Estimated by a model fitted to DFT

Task: estimate the ML-estimated r²SCAN+rVV10 result for Ag (111) [Fm-3m] on TiGa$_3$ (101) [I4/mmm].
Answer: work of separation 2.24 J/m^2

Task: estimate the ML-estimated r²SCAN+rVV10 result for V$_3$Sb (110) [Pm-3n] on Mo$_3$Te$_4$ (01-12) [R-3].
Answer: work of separation 3.02 J/m^2

Task: estimate the ML-estimated r²SCAN+rVV10 result for Ti$_2$AlN (10-10) [P6$_3$/mmc] on W (100) [Im-3m].
Answer: work of separation 2.75 J/m^2

Task: estimate the ML-estimated r²SCAN+rVV10 result for P6/mmm TaB2(0001) on Fm-3m Pt(110).
Answer: work of separation 6.18 J/m^2

Q: What does ML-estimated r²SCAN+rVV10 give for Mg (0001) [P6$_3$/mmc] on CaBr$_2$ (010) [Pnnm] (remark: this method failed a lab check: work of separation)?
A: The work of separation is 0.15 J/m^2.

Task: estimate the ML-estimated r²SCAN+rVV10 result for ScPt$_3$ (100) [Pm-3m] on Hf$_3$Ge$_2$ (111) [P4/mbm].
Answer: work of separation 4.64 J/m^2

Task: estimate the ML-estimated r²SCAN+rVV10 result for P63/mmc Tm(10-11) on P42/nmc HfO2(101) (remark: this method failed a lab check: work of separation).
Answer: work of separation 2.43 J/m^2

Task: estimate the ML-estimated r²SCAN+rVV10 result for Ir (110) [Fm-3m] on Au (100) [Fm-3m].
Answer: work of separation 3.4 J/m^2

Task: estimate the ML-estimated r²SCAN+rVV10 result for R-3m RbSmS2(0001) on I-42d AgInS2(101).
Answer: work of separation 0.33 J/m^2

Task: estimate the ML-estimated r²SCAN+rVV10 result for Nb$_3$B$_2$ (100) [P4/mbm] on C (111) [Fd-3m] (remark: this method failed a lab check: work of separation).
Answer: work of separation 5.21 J/m^2

Task: estimate the ML-estimated r²SCAN+rVV10 result for TmTl (111) [Pm-3m] on B$_6$As (01-12) [R-3m] (remark: this method failed a lab check: work of separation).
Answer: work of separation 2.53 J/m^2

Task: estimate the ML-estimated r²SCAN+rVV10 result for a film of orthorhombic AlGaN2(110) [wurtzite (10-10)] on tetragonal potassium tetrachloroplatinate (111).
Answer: work of separation 0.57 J/m^2

Q: What does ML-estimated r²SCAN+rVV10 give for Pt$_2$Si (112) [I4/mmm] on Nb$_3$Si$_2$ (100) [P4/mbm]?
A: The work of separation is 3.63 J/m^2.

Q: What does ML-estimated r²SCAN+rVV10 give for LaPd$_3$ (111) [Pm-3m] on Ti$_3$B$_4$ (001) [Immm]?
A: The work of separation is 2.63 J/m^2.

Task: estimate the ML-estimated r²SCAN+rVV10 result for W (110) on top of tungsten carbide-type MoC (10−11) (remark: this method has passed no lab check, and failed one on pairs that react).
Answer: work of separation 4.77 J/m^2

Task: estimate the ML-estimated r²SCAN+rVV10 result for Ca$_3$PN (100) [Pm-3m] on BaF$_2$ (110) [Fm-3m].
Answer: work of separation 0.86 J/m^2

Task: estimate the ML-estimated r²SCAN+rVV10 result for CoGe$_2$ (110) [Cmce] on FePt (101) [P4/mmm].
Answer: work of separation 3.11 J/m^2

Q: What does ML-estimated r²SCAN+rVV10 give for Ba$_3$SiO$_5$ (001) [I4/mcm] on Lu$_2$Ti$_2$O$_7$ (100) [Fd-3m]?
A: The work of separation is 1.39 J/m^2.

Q: What does ML-estimated r²SCAN+rVV10 give for Sc$_5$Ge$_3$ (10-10) [P6$_3$/mcm] on Ta$_2$Si (101) [I4/mcm]?
A: The work of separation is 3.76 J/m^2.

Q: What does ML-estimated r²SCAN+rVV10 give for NdZn (110) [Pm-3m] on Cu$_3$Au (110) [Pm-3m]?
A: The work of separation is 2.91 J/m^2.

Q: What does ML-estimated r²SCAN+rVV10 give for B$_{13}$C$_2$ (0001) [R-3m] on SiGe (110) [F-43m] (remark: this method failed a lab check: work of separation)?
A: The work of separation is 2.87 J/m^2.

Task: estimate the ML-estimated r²SCAN+rVV10 result for Ni$_3$S$_2$ (01-12) [R32] on Sr$_3$As$_4$ (010) [Fdd2] (remark: this method failed a lab check: work of separation).
Answer: work of separation 1.73 J/m^2

Q: What does ML-estimated r²SCAN+rVV10 give for ScAlO$_3$ (110) [Pnma] on Ca$_2$Si (100) [Pnma]?
A: The work of separation is 1.63 J/m^2.

Q: What does ML-estimated r²SCAN+rVV10 give for VB$_2$ (10-11) [P6/mmm] on YZn (110) [Pm-3m]?
A: The work of separation is 2.94 J/m^2.

Task: estimate the ML-estimated r²SCAN+rVV10 result for Ac (110) [Fm-3m] on BaSe (100) [Fm-3m] (remark: this method failed a lab check: work of separation).
Answer: work of separation 0.6 J/m^2

Task: estimate the ML-estimated r²SCAN+rVV10 result for GaSb (110) [F-43m] on Rh$_2$S$_3$ (010) [Pbcn].
Answer: work of separation 1.38 J/m^2

Q: What does ML-estimated r²SCAN+rVV10 give for Im-3m W(100) on P4/mmm TaRu(101)?
A: The work of separation is 5.3 J/m^2.

Q: What does ML-estimated r²SCAN+rVV10 give for Ru$_5$Si$_3$ (010) [Pbam] on NiB (111) [Cmcm]?
A: The work of separation is 3.54 J/m^2.

Task: estimate the ML-estimated r²SCAN+rVV10 result for P63/mcm Y5Ge3(10-10) on Cmcm FeAl6(100).
Answer: work of separation 2.63 J/m^2

Q: What does ML-estimated r²SCAN+rVV10 give for Nb$_2$Se$_3$ (10-1) [P2$_1$/m] on NbN (10-10) [P-6m2]?
A: The work of separation is 0.44 J/m^2.

Q: What does ML-estimated r²SCAN+rVV10 give for Ti$_5$Se$_4$ (110) [I4/m] on TaS$_2$ (0001) [P6$_3$/mmc]?
A: The work of separation is 1.15 J/m^2.

Task: estimate the ML-estimated r²SCAN+rVV10 result for P63/mmc Tb(10-11) on Fd-3m LiZn(110).
Answer: work of separation 1.86 J/m^2